Output of a DFT surrogate (not calculations):

Compound & Symmetry & Case & Method & E_vac − E_VBM [eV] \\
\hline
Eu(SH)Br & P63mc & (10-10) surface, from the bulk band edges & ML-HSE & 4.6 \\
MnCd3Te4(001) slab & I-42m & from the bulk band edges & ML-r²SCAN & 5.6 \\
MoTl2KF6(110) slab & Fm-3m & from the bulk band edges & ML-r²SCAN+U & 5.0 \\
WCo3N4(100) slab & Pmn21 & from the bulk band edges & ML-HSE & 5.6 \\